Output of a DFT surrogate for real and hypothetical materials (not simulated directly):

Q: What does an ML model of the study of a defect (r2SCAN, against HSE06's band edges) give for interstitial H in Cu2In2SeS3 (C2) (remark: further charges may be stable)?
A: The defect's formation energy in mid-gap, under the growth that favours it is 1.4 eV.

Task: estimate the ML-r²SCAN result for non-crystalline (Al2O3)0.296(TeO2)0.519(In2O3)0.185 (remark: a learned potential made the glass).
Answer: static dielectric constant 13

Task: estimate the ML-r²SCAN result for the (10-1) surface of Ho2SnSi (P21/m).
Answer: work function 2.9 eV

Task: estimate the ML-r2SCAN+U result for NiSiTeO6 (P-31c) (at a temperature of 300 K).
Answer: isotopically pure lattice thermal conductivity 16 W/(m K)

Task: estimate the ML-r2SCAN+rVV10 with HSE06 band edges result for an In2Si2O7(010)/CuGaTe2(110) heterostructure.
Answer: valence offset (film less substrate) -3.3 eV

Q: What does ML-r2SCAN, quasi-harmonic to first order give for Y4Ga4SnGe7 (C2/m)?
A: The mean linear thermal expansion at 300 K by r2SCAN is 14 10⁻⁶/K.

Task: estimate the ML-r²SCAN result for non-crystalline Si0.73Ta0.19La0.08O1.14N0.61 (remark: a learned potential made the glass).
Answer: formation energy -2.2 eV/atom

Task: estimate the ML-r2SCAN+rVV10 result for non-crystalline Ge9Sb34Se28S29 (at.%) (remark: a learned potential made the glass).
Answer: formation energy -0.2 eV/atom

Task: estimate the ML-r²SCAN result for a LaPt2/AlSb(001) stack.
Answer: interface energy 0.0 J/m²

Q: What does ML-r2SCAN+U give for the (110) surface of zinc chromite (I41/amd) (from the bulk band edges)?
A: The ionization potential is 5.8 eV.

Task: estimate the ML-r2SCAN with HSE06 band edges result for an In-on-Cd antisite defect in CdInPS (R3m) (remark: further charges may be stable).
Answer: transition level above valence band (+1/0) 1.6 eV

Task: estimate the ML-r²SCAN result for amorphous SiO2/HfO2 with an oxide layer of 50% B and 50% P (remark: a learned potential made the glass; this method failed a lab check; the HfO2 is largely crystalline).
Answer: threshold shift -0.36 V